Surrogate-model predictions for real and hypothetical materials (not calculations)

According to ML-DFT (r2SCAN), MgFe3 (space group No. 194) has a saturation magnetization of 1.627 T.